Machine-learning estimates, not calculations

Within surrogate HSE06, the 1NN complex of a single S atom replacing Te with one C atom in place of a host Cd atom in zinc-blende CdTe [F-43m] is found to have a binding energy for E_F pinned at mid-gap of 0.05 eV.
A C atom at an interstitial site next to a Fe_i interstitial in diamond cubic Si was studied in surrogate HSE06, where its binding energy of the pair in charge state +1 equals 1.09 eV.
Zr on La's site next to interstitial Na in hexagonal La2O3 [P-3m1] was studied in ML-estimated HSE06, where its charge-neutral pair binding energy equals 0.82 eV.
Within surrogate HSE06, Ga substituting for Ti next to a Hf atom occupying a Sr site in tetragonal SrTiO3 [I4/mcm] is found to have a binding energy in the neutral charge state of 3.07 eV.
Within estimated HSE06, one O atom in place of a host As atom paired with Ge occupying one Ga site at nearest-neighbour distance in zinc-blende GaAs is found to have a binding energy, neutral complex from neutral partners of 1.45 eV.
A Ca_B substitution beside C in place of one B atom in hexagonal BN was studied in ML-predicted HSE06, where its binding energy for E_F pinned at the conduction band's bottom equals 0.61 eV.
The C_Si-Si_Hf pair in HfSiO4 [I41/amd] was studied in surrogate HSE06, where its fixed-charge binding energy for C_Si(0) + Si_Hf(-1) → C_Si–Si_Hf(-1) equals 0.91 eV.
The nearest-neighbour pair of W at a site normally held by In and B at a site normally held by Zn in crystalline InGaZnO4, with Ga and Zn ordered in rows was studied in ML-estimated HSE06, where its binding energy for B_Zn(+1) + W_In(+2) → B_Zn–W_In(+3) equals -0.29 eV.